Properties predicted by machine learning for known or invented materials (not first-principles results)

Y3IrAu2Sn3 (space group P-62m, No. 189)
functional: ML-r²SCAN
minimum principal-axis bare plasma energy ħω_p,min: 2.7 eV

Zn16Ag8Rh7Au (space group P6/mmm, No. 191)
functional: ML-r²SCAN
resistivity–mean free path product along the worst axis: 19 ×10⁻¹⁶ Ω m²